Surrogate-model predictions for possibly hypothetical materials (not simulated directly)

Q: What does ML-r2SCAN give for tetragonal Pt7TiSi2 (I4/mmm)?
A: The bulk modulus B is 238 GPa.

Task: estimate the ML-r2SCAN result for Ti4PbSi (P4/mcc).
Answer: bulk modulus B 120 GPa

Q: What does ML-r2SCAN give for rhombohedral zinc orthoperiodate (R-3)?
A: The bulk modulus B is 141 GPa.

Task: estimate the ML-r²SCAN+rVV10 result for orthorhombic Bi2MoTe2 (Amm2).
Answer: bulk modulus B 35 GPa

Q: What does ML-r2SCAN give for cubic NaPtO3 (Pm-3m)?
A: The bulk modulus B is 170 GPa.

Task: estimate the ML-r2SCAN result for tetragonal Al3OsRh2 (P4/mmm).
Answer: bulk modulus B 222 GPa

Q: What does ML-r²SCAN+U give for double perovskite La2MgRuO6?
A: The bulk modulus B is 160 GPa.

Q: What does ML-r2SCAN give for hexagonal Y5Al5Sb (P-6m2)?
A: The bulk modulus B is 70 GPa.